Estimates for ideal, clean interfaces

estimated r2SCAN+rVV10 gives a Pd4S(001)/Sb2Te(0001) stack an interfacial work of separation of 2.19 J/m^2.
estimated r2SCAN+rVV10 predicts that a CaMg2Sb2(0001)/KH(110) stack has an interfacial work of separation of 0.82 J/m^2.